# Predictions of a model fitted to DFT for known or invented materials (not first-principles results)

AgGeF3 (space group #160) by ML-HSE06 hybrid DFT → predicted band gap 4.30 eV